Estimates, from a fitted model

ML-estimated bandgap [eV]:
K$_{3}$Sr$_{2}$Ga$_{3}$Ge$_{10}$Se$_{28}$ | 2.23
K$_{2}$Se$_{0.95}$Te$_{0.05}$ | 1.87
cesium hafnium bromide (Cs$_{2}$HfBr$_{6}$) | 4.20
Na0.25Cu0.75GdGeS4 | 2.31
Ir0.469P0.201Se2 | 1.23
Cs$_{2}$Ti$_{0.62}$Sn$_{0.38}$Cl$_{6}$ | 2.75
BaMoS4 | 2.06
CaZn$_{2}$AlN$_{3}$ (space group P6$_{3}$/mmc, hexagonal) | 2.64
ScAgGe$_{2}$O$_{6}$ | 3.74
Ga0.99Al0.01N | 3.38
Zr$_{0.96}$Ti$_{0.04}$O$_{2}$ | 4.76
Ga$_{1.92}$Co$_{0.08}$S$_{3}$ | 2.75
Cs$_{2}$YGeAgBr$_{10}$ | 2.99
H(CO)$_{2}$ | 3.58
Ca$_{5}$Al$_{2}$As$_{1.2}$Sb$_{4.8}$ | 0.72
SnSe$_{0.67}$S$_{0.297}$O$_{0.003}$I$_{0.03}$ | 0.94